Machine-learning estimates, not calculations

## beta-Ga2O3, complex of a Li atom occupying a Ga site and an O atom at an interstitial site
ML-HSE06 results
charge-neutral pair binding energy: 2.1 eV

## wurtzite ZnO, diffusing Ti interstitials in the +2 charge state
surrogate r2SCAN results
energy barrier for diffusion (excluding formation): 1.13 eV

## silicon, C on Si's site next to interstitial Mn
ML-estimated HSE06 results
energy lowering upon pairing, C_Si(0) + Mn_i(+2) → C_Si–Mn_i(+2): -0.09 eV

## bixbyite In2O3 in Ia-3, Ba_In-Ca_In complex
ML-HSE06 results
remark: shallow levels aren't counted
transition level above valence band (0/-1): 1.06 eV

## 4H-SiC, F at a site normally held by C adjacent to a single C interstitial
surrogate HSE06 results
binding energy with the Fermi level at the conduction band's bottom: 4.42 eV

## zircon-type HfSiO4, nearest-neighbour pair of one La atom in place of a host Hf atom and the Te_O substitutional defect
ML-HSE06 results
neutral-state association energy: 2.15 eV

## rhombohedral perovskite LaAlO3, Ca_La-Cu_La pair
ML-estimated HSE06 results
binding energy for E_F pinned at the conduction band's bottom: -0.13 eV

## diamond, nearest-neighbour pair of the Te-on-C substitution and B on the C sublattice
ML-HSE06 results
binding energy for all-neutral constituents: 5.16 eV